Formula; Theory; Remark; n-type barrier height [eV]
RuAl on ZnO(10-10); ML-r2SCAN with HSE06 band edges; this method failed a lab check; -0.18
HfRh on Ge(100); ML-r2SCAN with HSE06 band edges; this method failed a lab check; 0.48
VPd3 on ZnSe(001); ML-r2SCAN with HSE06 band edges; this method failed a lab check; 1.27
ZrNi2Si2 on 3C-SiC(001); ML-r2SCAN with HSE06 band edges; this method failed a lab check; 0.55
WB2 on Si(110), with segregated C; ML-r2SCAN with HSE06 band edges; this method failed a lab check; 0.53
HfPd3 on Si(111), with Mg segregated at the interface; ML-r2SCAN with HSE06 band edges; this method failed a lab check; 0.59
Ta5As4 on β-Ga2O3(100); ML-r2SCAN with HSE06 band edges; this method failed a lab check; 0.58
Pt3In on AlGaN2(000-1); ML-r2SCAN with HSE06 band edges; this method failed a lab check; 2.83